Estimates for ideal, clean interfaces

crystal & theory & remark & ideal work of separation [J m⁻²] \\
\hline
Fd-3m LiGa(110) on Fm-3m ThP(100) & ML-r²SCAN+rVV10 & - & 1.17 \\
Cmcm TiSi2(010) on P4/nmm Ta2Se(001) & ML-r²SCAN+rVV10 & - & 1.16 \\
Imm2 SrSi6N8(100) on Pnma Ca2Si(100) & ML-r²SCAN+rVV10 & - & 2.07 \\
Pnma Cr3C2(001) on P-43m Cu3NbSe4(100) & ML-r²SCAN+rVV10 & this method failed a lab check: work of separation & 1.81 \\
Fm-3m Fe3Al(100) on Fd-3m MgCu2(111) & ML-r²SCAN+rVV10 & - & 3.17 \\
Fm-3m Rh(100) on Fm-3m NaBr(110) & ML-r²SCAN+rVV10 & this method failed a lab check: work of separation & 0.77 \\
film of Sb(0001) on WB(110) (α-MoB type) & ML-r²SCAN+rVV10 & this method has passed no lab check, and failed one on pairs that react & 1.04 \\
Im-3m K(110) on I-42d CuAlS2(110) & ML-r²SCAN+rVV10 & this method failed a lab check: work of separation & 0.88 \\
P4/mbm Nb3B2(111) on P-3m1 Hf2N2S(01-11) & ML-r²SCAN+rVV10 & this method failed a lab check: work of separation & 2.68 \\
Fm-3m SnTe(100) on Fm-3m CaO(100) & ML-r²SCAN+rVV10 & - & 0.43 \\
C2/c Pd5B2(100) on Pnma LaGaO3(100) & ML-r²SCAN+rVV10 & this method failed a lab check: work of separation & 1.28 \\
P2_1/c Sr2B2O5(100) on R-3 CaSnO3(01-12) & ML-r²SCAN+rVV10 & - & 0.94 \\